InPtNiSc [No. 1]; ML-DFT-r2SCAN; intraband plasma frequency 3.03 eV
Ca4AuSc3Ba2 [No. 115]; ML-r²SCAN+rVV10; intraband plasma frequency 1.68 eV
Zn2RbF6 [No. 162]; ML-DFT-r2SCAN; intraband plasma frequency 0.70 eV
Zn8Al3Ba [No. 156]; ML-DFT-r2SCAN; intraband plasma frequency 4.55 eV
La2Ag [No. 139]; ML-DFT-r2SCAN; intraband plasma frequency 3.86 eV
Ni3CoSc2Zr3 [No. 8]; ML-DFT-r2SCAN; intraband plasma frequency 2.43 eV
LaSiGePt2 [No. 129]; ML-DFT-r2SCAN; intraband plasma frequency 4.63 eV
Y3Zn2In2 [Cmmm]; ML-DFT-r2SCAN; intraband plasma frequency 3.51 eV
TaCo2Si [No. 225]; ML-r²SCAN, from the Fermi surface; average Drude plasma frequency 3.46 eV
ordered Sr0.4Ca0.6CoSi2 [No. 57]; ML-DFT-r2SCAN; plasma energy ħω_p (r2SCAN) 2.01 eV
Ni5GeSb [No. 123]; ML-DFT-r2SCAN; intraband plasma frequency 3.72 eV
Ta3Te4As2 [No. 156]; ML-r²SCAN+rVV10; intraband plasma frequency 2.05 eV